Estimates, from a fitted model

Columns: ML-estimated melting point T_m [K]; ML-estimated atomic volume [Å³]; ML-estimated incompressibility [GPa]
ZrSe₂Sn: 1382 24.6 57
CaSc₂: 1268 30.2 38.1
CaZnPdO₄: 1580 11.83 140
Tb₂₆Ga₉Ir₈: 1377 24.2 73
Pr₂₆Co₈In₉: 968 28.1 46.2
LiSCN: 554 17.72 14.8
WCu₂: 1599 13.04 205
Cr₂As₄O₁₃: 1427 11.96 86